Estimated by a model fitted to DFT

cubic cobalt monosilicide (111) deposited on trigonal titanium diselenide (0001)
functional: surrogate r2SCAN+rVV10
work of interfacial separation: 1.94 J/m²

hexagonal rhenium (10-11) deposited on trigonal tantalum hemicarbide (0001)
functional: surrogate r2SCAN+rVV10
work of interfacial separation: 6.41 J/m²

WC-type zirconium monotelluride (10-10) deposited on mullite-type Bi2Al4O9 (001)
functional: surrogate r2SCAN+rVV10
remark: this method failed a lab check: work of separation
work of interfacial separation: 0.27 J/m²

tetragonal titanium hydride (101) deposited on titanium disilicide (001) [Cmcm]
functional: surrogate r2SCAN+rVV10
work of interfacial separation: 2.39 J/m²